Surrogate-model predictions

MgO in Fm-3m, migration of interstitial P, rock-salt, charge +5; surrogate HSE06; long-range migration barrier: 3.23 eV
AlN in P63mc, Fe_Al bound to a nearest-neighbour Al vacancy in the -2 charge state, wurtzite; ML-estimated HSE06; rate-limiting migration barrier: 2.62 eV